# Values estimated by a neural network for known or invented materials (not simulated directly)

According to ML-DFT (r2SCAN), tin gallium tungsten oxide glass (Ga/(Sn+Ga+W) = 0.19, W/(Sn+Ga+W) = 0.17) (remark: a learned potential made the glass) has a static dielectric constant ε_0 of 13.8.

According to ML-r2SCAN+rVV10 with HSE06 band edges, Pnma CaTiO3(100) on Pnma CaZrO3(010) has a valence band lineup (film measured from the substrate) of 0.03 eV.

According to ML-r2SCAN+rVV10, hexagonal Ti2Ni3As4 [P-6m2] has a heat of formation of -0.59 eV/atom.

According to ML-r2SCAN+rVV10 with HSE06 band edges, an Ag (111) contact to CaAl4O7 (100) (remark: this method failed a lab check) has a Schottky barrier Φ_n of 2.34 eV.